Estimates for ideal, clean interfaces

Task: estimate the ML-estimated r²SCAN+rVV10 result for the Ni$_3$C(11-23)/CuAlS$_2$(103) interface (remark: this method failed a lab check: work of separation).
Answer: work per unit area to separate the interface into two free surfaces 2.14 J/m^2

Task: estimate the ML-estimated r²SCAN+rVV10 result for the SiGe(110)/Sb$_2$AsS$_2$(20-1) interface.
Answer: work per unit area to separate the interface into two free surfaces 0.82 J/m^2